Surrogate-model predictions

Mo(110) on top of MoB₂(01−12) (rhombohedral MoB₂ structure)
functional: ML-predicted r²SCAN+rVV10
remark: this method has passed no lab check, and failed one on pairs that react
work of separation: 4.4 J/m²

Ti₃AlC(100)/LuIr₂(100)
functional: ML-predicted r²SCAN+rVV10
work of separation: 3.92 J/m²